ML-r2SCAN+rVV10 gives Re2Lu4O13 [P-1] an energy of the next conduction band above the lowest one of 0.04 eV.
ML-r2SCAN+rVV10 predicts that K10Se3I4 [I4/mmm] has an energy of the next conduction band above the lowest one of 0.51 eV.
ML-r2SCAN+rVV10 predicts that Li2CuAgSnSe4 [C222] has an energy of the next conduction band above the lowest one of 1.47 eV.
ML-r2SCAN meta-GGA gives Cs5BrCl4 [R-3m] an energy of the next conduction band above the lowest one of 0.65 eV.
ML-r2SCAN meta-GGA gives Hf3SnS4O16 [P1] an energy of the next conduction band above the lowest one of 0.16 eV.
ML-r2SCAN meta-GGA gives SrZnCr2O8 [R-3] an energy of the next conduction band above the lowest one of 0.03 eV.
ML-r2SCAN meta-GGA predicts that NaInSe2 [R-3m] has an energy of the next conduction band above the lowest one of 2.68 eV.
ML-r2SCAN+rVV10 predicts that B8H8N4O2 [P-1] has an energy of the next conduction band above the lowest one of 0.30 eV.
ML-r2SCAN meta-GGA predicts that Sr2YTaO6 [C2/m] has an energy of the next conduction band above the lowest one of 0.18 eV.
ML-r2SCAN+rVV10 predicts that Li4La2SbAsSe8 [R3] has an energy of the next conduction band above the lowest one of 0.46 eV.
ML-r2SCAN meta-GGA gives Ba2Y3ScSe8 [Pnma] an energy of the next conduction band above the lowest one of 0.07 eV.
ML-r2SCAN+rVV10 gives K5Cs3Cl8 [R-3m] an energy of the next conduction band above the lowest one of 0.62 eV.
ML-r2SCAN meta-GGA gives Ac3O4Cl [Cmcm] an energy of the next conduction band above the lowest one of 0.97 eV.
ML-r2SCAN+rVV10 predicts that Si18H12F3AgO3 [P-1] has an energy of the next conduction band above the lowest one of 0.09 eV.
ML-r2SCAN+rVV10 gives Rb3La2BiTe6 [C2/m] an energy of the next conduction band above the lowest one of 0.13 eV.
ML-r2SCAN meta-GGA predicts that Sr2Al4Cd5Se3S10 [P4/mbm] has an energy of the next conduction band above the lowest one of 0.41 eV.